{"compound": "PtAu2MoO6", "space_group": "P2_1/m, No. 11", "system": "(012)-oriented surface", "method": "an ML model of the study of adsorption in HSE06 (starting from r²SCAN+rVV10's structures)", "HSE06 adsorption energy of CO [eV]": -1.36}
{"compound": "SrPdGe2", "space_group": "Immm, No. 71", "method": "ML-r²SCAN", "modulus of rigidity [GPa]": 36.9}
{"compound": "K2NaMnO4", "space_group": "P2_1/m, No. 11", "method": "ML-r²SCAN+U and HSE06", "high-frequency dielectric constant": 2.74}
{"compound": "palmierite-type Sr3V2O8", "method": "ML-r²SCAN", "remark": "without LO-TO splitting", "ω_max(Γ) [cm-1]": 899}
{"compound": "Sr6Sb2AsP", "space_group": "P2_1/c, No. 14", "system": "v_As", "method": "ML-HSE", "remark": "further charges may be stable", "transition level ε(+/0) measured from the VBM [eV]": 1.58}
{"compound": "pyrite-type PtAs2(100)/M'-GdTaO4(010) heterostructure, coincidence cell 2", "method": "ML-r²SCAN+rVV10 with HSE06 band edges", "remark": "4f levels left out", "valence band offset ΔE_v (positive if lower in GdTaO4) [eV]": 3.49}
{"compound": "fluorapatite (Ca5(PO4)3F)", "system": "(0001)-oriented surface, from the bulk band edges", "method": "ML-r²SCAN", "VBM depth below vacuum [eV]": 6.51}
{"compound": "Cmcm BaPd(010) on I-4 ZnAl2Se4(100)", "method": "ML-r²SCAN+rVV10 with HSE06 band edges", "remark": "this method failed a lab check", "Schottky barrier height for electrons [eV]": 0.74}
{"compound": "Ba4Ti5Al7In3O28", "space_group": "R-3m, No. 166", "method": "ML-r²SCAN+U", "conduction-band effective mass [m_e]": 3.9}
{"compound": "BaPt3O4", "space_group": "Pm-3n, No. 223", "method": "ML-r²SCAN", "Drude plasma energy ħΩ_p [eV]": 1.66}
{"compound": "AgScSe2", "space_group": "P-42_1m, No. 113", "system": "Mn_Sc", "method": "ML-r²SCAN+rVV10 with HSE06 band edges", "remark": "further charges may be stable", "transition level ε(0/−) measured from the VBM [eV]": 0.19}
{"compound": "Sc6IrAl5", "space_group": "Cmmm, No. 65", "system": "(010)-oriented surface", "method": "ML-r²SCAN", "specific surface energy [J/m²]": 1.42}
{"compound": "melt-quenched amorphous Se76Ga15Ge7Sb2", "method": "ML-r²SCAN+rVV10", "remark": "a learned potential made the glass", "elastic modulus (E) [GPa]": 18.4}
{"compound": "melt-quenched amorphous Ta0.9Zr0.1O0.98N0.98", "method": "ML-r²SCAN+rVV10", "remark": "a learned potential made the glass", "E_form [eV per atom]": -2.19}
{"compound": "melt-quenched amorphous Si0.54B0.3Ca0.16O1.38N0.21", "method": "ML-r²SCAN+rVV10", "remark": "a learned potential made the glass", "density ρ [g/cm3]": 2.40}
{"compound": "melt-quenched amorphous Te75As16Ge9", "method": "ML-HSE", "remark": "a learned potential made the glass", "estimated electronic gap not counting tail states [eV]": 1.26}